Estimates, from a fitted model

Columns: ML-estimated lattice thermal conductivity [W/(m K)]; ML-estimated Young's modulus [GPa]; ML-estimated characteristic Debye temperature [K]; ML-estimated volume per atom [Å³]
Sb$_{2}$TeI (C2/m, monoclinic) 0.75, 32.2, 149, 35
Ti$_{1.6}$Fe$_{0.32}$As$_{0.4}$Se$_{4}$ 1.29, 68, 247, 21
Ta0.81Rh0.08Co0.92Sb 2.72, 187, 322, 17.7
Ge$_{0.198}$Si$_{0.792}$Ti$_{0.02}$Te 1.89, 42.7, 205, 28
Bi$_{2}$Zn$_{2}$Ba 1.54, 50, 182, 30
IrHoNd (I4$_{1}$md, tetragonal) 2.52, 62, 168, 25
Sr$_{0.846}$Eu$_{0.094}$Fe$_{4}$Sb$_{12.08}$ 1.63, 120, 287, 23
Ge$_{4}$P$_{6}$Sr$_{3}$ 4.09, 81, 329, 23
LiSe$_{2}$Nb 6.2, 114, 334, 17.8
Y5GeSe5 (C2/m) 3.48, 95, 291, 26
SnAl4Te7 1.26, 34.6, 185, 32
Cr0.81Co0.85Fe0.15Sb 3.32, 159, 336, 16.3
CrFe$_{11}$Ce 6.9, 168, 365, 13.3
GaGeTe$_{3}$ 1.37, 41.0, 181, 30
InCa$_{3}$Sb$_{3}$ 1.11, 56, 232, 30
Zn$_{0.97}$Mn$_{0.03}$S 19.8, 85, 337, 19.9
Y$_{0.3}$La$_{0.7}$CoO$_{3}$ 5.7, 210, 474, 11.0
Fe$_{2}$MnP$_{2}$ 9.9, 249, 479, 11.9
BiRuPd 2.20, 114, 195, 17.8
Ce0.91Fe3.68Ru0.32Sb11.97 1.45, 140, 297, 22
GaCuN$_{2}$ 26.0, 177, 483, 11.2
SiTeO 3.86, 30.2, 201, 25
GeSb 5.5, 59, 218, 26
InGaNa$_{2}$Te$_{4}$ 0.57, 27.5, 159, 30
Ca$_{0.094}$Sr$_{0.846}$Fe$_{4}$Sb$_{12.08}$ 1.63, 121, 290, 23
SnCoAl (F$\bar{4}$3m, cubic) 5.1, 150, 387, 17.1
Ag$_{0.82}$InZn$_{0.18}$Se$_{2}$ 0.63, 41.8, 179, 26
FeAs$_{2}$Te (Im$\bar{3}$, cubic) 4.76, 133, 301, 19.9
CrMn$_{4}$S$_{8}$ 3.67, 78, 338, 18.7
Be$_{2}$ErSrP$_{3}$ 4.72, 124, 397, 18.5
O$_{5}$C$_{2}$ 4.42, 12.1, 226, 14.0
Sn$_{6}$PdOs 1.43, 100, 225, 22